{"formula": "amorphous As88Mg12 oxide", "xc": "ML-r2SCAN meta-GGA", "remark": "a learned potential made the glass", "estimated gap with tail states [eV]": 3.16}
{"formula": "amorphous Si44Ta41Y15 oxide", "xc": "ML-r2SCAN meta-GGA", "remark": "a learned potential made the glass", "estimated gap with tail states [eV]": 3.95}